| formula | symmetry | system | functional | remark | result |
|---|---|---|---|---|---|
| Fr2AgPu3O12 | P1 | - | ML-r2SCAN | - | electron band mass 4.7 mₑ |
| glassy B37Ga36H11N16 (3.148 g/cc) | - | - | ML-r2SCAN+rVV10 | a learned potential made the glass | E 342 GPa |
| Al2Nb5O9 | P4/mmm | (100)-oriented surface | ML-PBEsol | - | E_surf 1.51 J/m² |
| SrCaO2 | R-3m | - | ML-r2SCAN | - | static k value 15.8 |
| NdYB2N4 | C2 | B vacancy | ML-HSE06 | further charges may be stable; 4f levels left out | acceptor ionization energy (0/-1) 2.01 eV |
| TiCuIn2 | P4/mmm | neutral In vacancy, In-rich | ML-r2SCAN | - | ΔE_f 1.47 eV |
| TlErS2(0001) [R-3m]/copper monotelluride (001) [Pmmn] junction | - | - | ML-r2SCAN+rVV10 | this method failed a lab check | work of separation (WoS) 0.21 J/m² |
| CsOH·3H2O | P21/c | Ca on Cs's site | ML-HSE06 | further charges may be stable | trap level E_t − E_v (+1/0) 6.20 eV |
| sodium(110)/fluorite-type lead fluoride (111) | - | - | ML-r2SCAN+rVV10 with HSE06 band edges | - | n-type Schottky barrier height 1.06 eV |
| Zn in Ru at 550 K | - | - | ML-r2SCAN | - | Gibbs free energy of grain boundary segregation -0.47 eV |
| Rb3Ag4Cl9 | R-3m | - | ML-r2SCAN+rVV10 | - | estimated VBM–CBM gap 0.00 eV |
| silver phosphate (100) [P-43n]/zinc metasilicate (110) [C2/c] heterojunction | - | - | ML-r2SCAN+rVV10 with HSE06 band edges | - | valence band step from ZnSiO3 to Ag3PO4 1.66 eV |
| strontium tungstate (101) [I4_1/a]/gadolinium orthogallate (100) [Pnma] junction | - | - | ML-r2SCAN+rVV10 | this method failed a lab check | work of separation (WoS) 1.05 J/m² |
| ScSi3Te6 | P-1 | temperature: 300 | ML-r2SCAN+rVV10 | - | isotopically pure average lattice thermal conductivity at room temperature (r2SCAN, BTE) 1.82 W/m·K |
| amorphous Zn70Ta30 oxide | - | - | ML-r2SCAN+rVV10 | a learned potential made the glass | E 91 GPa |
| Al2SbP | P2/m | (20-1) surface, from the bulk band edges | ML-r2SCAN | - | ionization potential 5.19 eV |
| NaTlS | Pnma | V(Na) defect, in the growth regime where the defect forms most readily | ML-r2SCAN+rVV10 with HSE06 band edges | further charges may be stable | defect formation energy at mid-gap 0.16 eV |
| thallium(0001)/ThH2-type diplatinum silicide (101) | - | - | ML-r2SCAN+rVV10 | this method failed a lab check | interfacial cleavage energy 1.70 J/m² |
| interface between cobalt disilicide and zinc oxide (10-10) | - | - | ML-r2SCAN | - | interfacial energy γ 0.44 J/m² |
| Ti alloyed with Zr (T = 800 K) | - | - | ML-r2SCAN | - | Gibbs free energy of grain boundary segregation -0.16 eV |
| Na2MnIr2S6 | C2/m | - | ML-r2SCAN+rVV10, quasi-harmonic to first order | - | r²SCAN orientation-averaged coefficient of linear thermal expansion at room temperature 13.3 ppm/K |
| Co3CuSe2S6 | I-42m | - | ML-HSE06 | - | estimated VBM–CBM gap 0.00 eV |
| lithium fluoride (100) [Fm-3m]/silver indium telluride (001) [I-42d] heterojunction, lattice match 2 | - | - | ML-r2SCAN+rVV10 with HSE06 band edges | - | valence band step from AgInTe2 to LiF -3.72 eV |
| Na6Sr(SeO4)4 | P2_1/c | - | ML-r2SCAN | without LO-TO splitting | maximum zone-center phonon frequency (no LO-TO splitting) 912 cm-1 |
| Hf8Co7Ir | Cmcm | (010)-oriented surface | ML-RPBE | - | DFT-RPBE adsorption energy E_ads of H -0.74 eV |
| Ni4CdO5 | C2/m | (31-2)-oriented surface | ML-r2SCAN | - | E_surf 0.89 J/m² |
| monolayer MoSi2N4 on Pt3Sn(111) | - | - | ML-r2SCAN+rVV10 with HSE06 band edges | this method failed a lab check | n-type Schottky barrier height 0.95 eV |
| monolayer TiS3 on HfN(100) | - | - | ML-r2SCAN+rVV10 | - | unrelaxed interfacial cleavage energy 3.55 J/m² |
| iridium oxide (110) contact to single-layer tin selenide | - | - | ML-r2SCAN+rVV10 with HSE06 band edges | this method failed a lab check | n-type Schottky barrier height 0.90 eV |
| glassy Te0.76Al0.2Sr0.04O1.86 | - | - | ML-r2SCAN | a learned potential made the glass | energy of formation per atom -1.79 eV per atom |
| glassy SiLaOxNy (Si:La = 90:10, O:N = 86:14) | - | - | ML-r2SCAN | a learned potential made the glass | energy of formation per atom -2.68 eV per atom |
| InxAl1−xAs (x = 0.75)/In0.25Al0.75As0.25Sb0.75 heterojunction (substrate: InAs(001)) | - | - | ML-HSE06 with spin–orbit coupling | this method failed a lab check | valence band step from In0.25Al0.75As0.25Sb0.75 to In0.75Al0.25As -0.29 eV |